Rough figures, taken from calculations and perturbed at random

Q: What does approximate hybrid DFT (HSE06) give for substitutional Sb next to substitutional Bi in Si?
A: The E(0/+) - E_VBM is 0.59 eV.

Q: What does approximate hybrid DFT (HSE06) give for O on the N site next to Li on the Ga site in GaN?
A: The complex binding energy (positive means attraction) for Li_Ga^2- + O_N^+ → (Li_Ga–O_N)^- is 1.55 eV.

Task: estimate the approximate hybrid DFT (HSE06) result for the H interstitial next to a Be vacancy defect in wurtzite BeO.
Answer: complex binding energy (positive means attraction) for Vac_Be^- + H_i^+ → (Vac_Be–H_i)^0 2.83 eV

Q: What does approximate DFT (r2SCAN) give for diffusion of the Ta_Hf-Vac_Hf complex in monoclinic HfO2 (q=-3)?
A: The migration barrier along [0 0 1] is 3.09 eV.

Task: estimate the approximate hybrid DFT (HSE06) result for Mg on the Si site next to B on the Si site in low quartz (SiO2) (remark: B_Si–Mg_Si(-3) may not be converged).
Answer: E(3-/2-) - E_VBM 5.35 eV

Task: estimate the approximate hybrid DFT (HSE06) result for Li on the Ga site next to In on the Ga site in monoclinic Ga2O3 (remark: the host may rearrange around In_Ga–Li_Ga(+2)).
Answer: complex binding energy (positive means attraction) for Fermi level at the host's own trapped hole's level 0.3 eV

Q: What does approximate hybrid DFT (HSE06) give for an Al vacancy defect next to S on the N site in AlN (remark: S_N–v_Al can rearrange into a lower defect)?
A: The E(-/0) - E_VBM is 2.21 eV.

Task: estimate the approximate hybrid DFT (HSE06) result for Ti on the Zr site in baddeleyite (ZrO2).
Answer: E(0/+) - E_VBM 0.73 eV